Neural-network predictions for known or invented materials.

formula & space group & theory & distance to the next valence band [eV] \\
\hline
sodium indium selenide NaInSe2 & I-42d & ML-r²SCAN & 0.37 \\
Na4SnSiSe6 & P1 & ML-r²SCAN+rVV10 & 0.03 \\
Sr2SbAlO6 & P21/c & ML-r²SCAN & 0.00 \\
N10H14F2Ru & P-1 & ML-r²SCAN+rVV10 & 0.04 \\
C14H17BrN2 & P-1 & ML-r²SCAN+rVV10 & 0.02 \\
SrY2S4 & Fddd & ML-r²SCAN & 0.01 \\
bismuth zinc indium fluoride BiZnInF6 & P312 & ML-r²SCAN & 1.65 \\
Ba2Ca6Mg4Be3CdS16 & Cm & ML-r²SCAN+rVV10 & 0.09 \\
rubidium magnesium gold oxide RbMgAuO2 & Cmme & ML-r²SCAN+rVV10 & 0.37 \\
Ge16F21NOTi & P-1 & ML-r²SCAN+rVV10 & 0.16 \\
barium strontium mercury phosphide BaSrHgP2 & Cmc21 & ML-r²SCAN+rVV10 & 0.09 \\
strontium aluminum nitride Sr3Al3N5 & P-1 & ML-r²SCAN & 0.13 \\
magnesium thallium mercury fluoride MgTl4HgF8 & I-4 & ML-r²SCAN+rVV10 & 0.09 \\
Cs2AgAuBr6 & I4/mmm & ML-r²SCAN+rVV10 & 0.75 \\
CsMg(NH2)3 & P21/c & ML-r²SCAN & 0.00 \\
C12H8CdN10Se2 & Aea2 & ML-r²SCAN+rVV10 & 0.01 \\